None of the values below was calculated or measured; each is a machine-learned estimate of what the named method would yield. Some random noise has been added.

For the relaxed work of separation (impurity left on the energetically preferred surface) for Pd(111) on rock salt-structured TiN(110) with an amount of oxygen equivalent to 0.92 ML trapped beneath the film (remark: not checked against measurements), the ML-predicted r2SCAN value is 0.5 J/m2.
In this work, the relaxed adhesion energy (work per area to split the interface, minimized over which surface keeps the impurity) for La(111)/B-terminated CuAl2-structured Ta2B(001) with nitrogen impurities at 1.0e15 cm⁻² between film and substrate (remark: not checked against measurements) at the ML-predicted r2SCAN level is 2.3 J/m2.
The table lists the ML-predicted r²SCAN+rVV10 relaxed separation work (lower of the values for leaving the impurity on the film or on the substrate) for Mo(110) on TiO2-terminated cubic perovskite-structured SrTiO3(001) with carbon at 1/3 monolayer coverage between them (remark: this method failed a lab check: a work of adhesion's change between two substrates) as 1.59 J/m2.
The ML-predicted r²SCAN+rVV10 relaxed separation work (lower of the values for leaving the impurity on the film or on the substrate) for Ir(001) bonded to Fe2P-structured Pd2Si(10-11) with an amount of oxygen equivalent to 0.83 ML in between (remark: this method has passed no lab check, and failed one on pairs that react) is 1.8 J/m2.
Estimated relaxed separation work for NiAl(110)/ζ-Fe2N-structured Mo2C(111) with 3.1 atoms/nm² of oxygen between film and substrate (remark: not checked against measurements) (ML-predicted r2SCAN): 1.7 J/m2.
The relaxed separation work (lower of the values for leaving the impurity on the film or on the substrate) for the Cr(110)-on-lithium niobate-structured LiTaO3(10-10) interface carrying 9.2 atoms/nm² of sulfur (remark: not checked against measurements), according to ML-predicted r2SCAN, is 0.12 J/m2.
For a system consisting of Ru(0001)/fluorite-structured SrF2(111) with fluorine at an areal density of 10.4 nm^-2 between film and substrate (remark: not checked against measurements), the ML-predicted r2SCAN interfacial work of separation (both surfaces relaxed, impurity retained by the one that binds it more strongly) is 0.8 J/m2.
The value we adopt for the ML-predicted r2SCAN relaxed separation energy per unit area of Ta(110) on MoSi-terminated A15-structured Mo3Si(001) with 4.2e14 sulfur atoms per square centimetre where the two meet (remark: not checked against measurements) is 2.1 J/m2.
The relaxed work of separation for the Ni(111)/rock salt-structured ZrN(110) interface after the addition of nitrogen at 5.6 atoms per nm² (remark: not checked against measurements), according to ML-predicted r2SCAN, is 3.0 J/m2.
For In(101) deposited over titanium at 11.8 atoms per nm² on rhombohedral MoB2-structured MoB2(10-14) (remark: this method has passed no lab check, and failed one on pairs that react), ML-predicted r²SCAN+rVV10 gives the work of separation as about 3.2 J/m2.
As for a layer of Ag(111) on a substrate of TaN(001) (rock salt type) with carbon impurities at 1.3e15 cm⁻² sandwiched between them (remark: this method has passed no lab check, and failed one on pairs that react), the interfacial work of separation with ML-predicted r²SCAN+rVV10 comes out at about 1.9 J/m2.
Checked the ML-predicted r²SCAN+rVV10 relaxed work of adhesion for the Ir(111)/Fe2P-structured Pd2Si(0001) interface after the addition of carbon at a dose of 6.5e14 cm^-2 (remark: this method has passed no lab check, and failed one on pairs that react) and got about 2.8 J/m2.
